Neural-network predictions for possibly hypothetical materials (not simulated directly).

Sc2In4S9 (P-3c1) was studied in ML-r²SCAN shifted to the HSE06 gap, where its optical absorption edge at 10 μm⁻¹ (direct transitions only) equals 3.01 eV. hexagonal Cr3IrC2 (P63/mmc, no. 194) was studied in ML-r2SCAN, where its free-carrier plasma energy without interband screening equals 3.89 eV. trigonal Ti4TaOs (P3m1, no. 156) was studied in ML-r2SCAN, where its free-carrier plasma energy without interband screening equals 3.38 eV. rhombohedral Ca2Ti7S16 (R-3, no. 148) was studied in ML-r²SCAN shifted to the HSE06 gap, where its ordinary-ray index of refraction at a wavelength of 589 nm equals 4.40. Within ML-HSE06, a (010)-oriented arsenopyrite-type FeAsSe surface (from the bulk band edges) is found to have an E_vac − E_CBM of 4.34 eV. Mo2GaPd6 (Fmmm) was studied in ML-r2SCAN, where its spin polarization of the current equals 5 %. monoclinic Sc3C2Ge4 (C2/m, no. 12) was studied in ML-r2SCAN, where its elastic constant C33 equals 212 GPa. monoclinic Ag2TiIr2S6 (C2/c, no. 15) was studied in ML-r²SCAN+rVV10, where its maximum ωLO(Γ) equals 394 cm-1.